The following values are all machine-learning estimates of the named functional's results, rather than calculations or measurements. Some random noise has been added.

With ML-HSE06, the defect binding energy (pair and separate parts all uncharged, positive means bound) for SiGe, ordered as zinc blende (the real alloy is random) containing the As-on-Si substitution and the N_i defect as nearest neighbours is 0.95 eV.
For the total binding energy for a cluster of two Sb and one Ga substituted next to a vacancy in silicon (remark: all defects neutral), the ML-HSE06 value is 4.57 eV.
We report the ML-HSE06 attachment energy (one extra neutral interstitial joining a neutral cluster, positive if bound) for a complex of one vacancy and one N on adjoining lattice sites in silicon with a single Mo interstitial attached as 2.65 eV.
Note on a substitutional Hf atom and N at a site normally held by Ge on neighbouring sites in Ge (Fd-3m): defect-pair binding energy (all species neutral, positive for attraction) with ML-HSE06 is 2.4 eV.
ML-HSE06 | the nearest-neighbour pair of one Ni atom in place of a host Ge atom and one Ta atom in place of a host Si atom in SiGe, ordered as zinc blende (the real alloy is random) (remark: all defects neutral) | defect-pair binding energy | 2.1 eV
According to ML-HSE06, the interstitial trapping energy (energy before capture minus energy after, neutral charge states throughout) for the Mn_i defect held at a dopant-vacancy complex of composition Bi3V in germanium equals 1.4 eV.
When a complex of one S atom in an interstitial position and substitutional Cd on the Ge site at nearest-neighbour separation in germanium is treated with ML-HSE06, the pair dissociation energy (energy needed to split the neutral pair into isolated neutral defects) is 0.9 eV.
The ML-HSE06 result for the total association energy (energy released when the vacancy and all dopants come together, all species neutral) of a complex of one vacancy and one Mg and three As on adjoining lattice sites in Si is 7.8 eV.
With ML-HSE06, the stepwise interstitial binding energy for Na at an interstitial site trapped by a vacancy with four Bi on neighbouring lattice sites in silicon (remark: all defects neutral) is 0.6 eV.
The binding energy for an extra Hf atom between lattice sites as a nearest neighbour of Au on a host lattice site in Ge (Fd-3m) (remark: all defects neutral), according to ML-HSE06, is 2.5 eV.
Property: association energy (energy released on pairing, with all species neutral); system: In at a site normally held by Si and substitutional Cu side by side in Si (Fd-3m); ML-HSE06 value: about 0.7 eV.
For the C interstitial trapped by the B2V complex in Ge (remark: all defects neutral), the ML-HSE06 binding energy of the added interstitial is about 4.3 eV.
ML-HSE06 predicts the neutral-pair binding energy (positive when the pair is more stable than its separate neutral parts) for the nearest-neighbour configuration of a single Mn interstitial and Sb occupying one Ge site in SiGe, ordered as zinc blende (the real alloy is random) to be about 0.2 eV.
